ML estimates for known or invented materials (not calculations):

Within ML-r²SCAN, Yb3ScAl3SbPd8 [Pnma] is found to have a shear modulus of elasticity of 37 GPa.
Within ML-r²SCAN, Cl2 H1 N3 Sr6 [P3̄m1] is found to have a shear modulus of elasticity of 32 GPa.
Within ML-r²SCAN+rVV10, Cd1 Cu2 Ga6 Ti3 [P4/mmm] is found to have a shear modulus of elasticity of 71 GPa.
Hf2CoCuGe2 [P3m1] was studied in ML-r²SCAN, where its shear modulus of elasticity equals 90 GPa.
Ru5Al4Si [P4/mmm] was studied in ML-r²SCAN, where its shear modulus of elasticity equals 121 GPa.
Within ML-GGA-PBEsol, Br1 Cu1 K31 P31 [R3m] is found to have a shear modulus of elasticity of 10 GPa.
Within ML-r²SCAN+rVV10, Ca1 Cu4 Hf1 Te5 [C2] is found to have a shear modulus of elasticity of 18 GPa.
B4 Rh2 Sn1 Ta3 Ti1 [I4mm] was studied in ML-r²SCAN, where its shear modulus of elasticity equals 119 GPa.
Within ML-r²SCAN+rVV10, As5 B4 Ga1 [I4̄m2] is found to have a shear modulus of elasticity of 108 GPa.
Zn4Be3Ge3O12Se [P-43n] was studied in ML-r²SCAN, where its shear modulus of elasticity equals 52 GPa.
Within ML-r²SCAN, NbGa3B2 [C2/m] is found to have a shear modulus of elasticity of 74 GPa.
Ni7 Pt4 Te1 [P4/mmm] was studied in ML-r²SCAN, where its shear modulus of elasticity equals 64 GPa.
Within ML-r²SCAN, Ca2 Pd1 Si2 [C2/m] is found to have a shear modulus of elasticity of 41 GPa.
As1 S2 Tl1 Zr2 [P3̄m1] was studied in ML-GGA-PBEsol, where its shear modulus of elasticity equals 33 GPa.
Fe2 Mo1 P6 V2 [P3] was studied in ML-r²SCAN, where its shear modulus of elasticity equals 119 GPa.
Na2 Te3 Ti1 [C2/m] was studied in ML-r²SCAN, where its shear modulus of elasticity equals 17 GPa.
B2 Fe1 N3 Sc4 [Cm] was studied in ML-r²SCAN, where its shear modulus of elasticity equals 139 GPa.
Within ML-GGA-PBEsol, Hf4Ta2Nb12SnW [P-3m1] is found to have a shear modulus of elasticity of 38 GPa.
Within ML-r²SCAN, B2 Cd2 Ga1 K1 O7 [P1̄] is found to have a shear modulus of elasticity of 28 GPa.
B1 Be1 Ga1 S4 [I4̄] was studied in ML-r²SCAN, where its shear modulus of elasticity equals 51 GPa.
Cd1 Cl3 Na1 [P4₂/mcm] was studied in ML-r²SCAN+rVV10, where its shear modulus of elasticity equals 13 GPa.
In5 Mg3 [Cmmm] was studied in ML-r²SCAN, where its shear modulus of elasticity equals 14 GPa.
Within ML-r²SCAN, La2MgGa4Al3 [P-4m2] is found to have a shear modulus of elasticity of 39 GPa.
Within ML-r²SCAN, V4Sb2Mo6Rh3C5 [Pnma] is found to have a shear modulus of elasticity of 107 GPa.